TcTaTiAs (F-43m) was studied in ML-r2SCAN meta-GGA, where its inverse volume compressibility equals 205 GPa.
zinc metasilicate (C2/c) (at 300 K) was studied in ML-r2SCAN meta-GGA, where its isochoric volumetric heat capacity equals 2.53 MJ/(m³ K).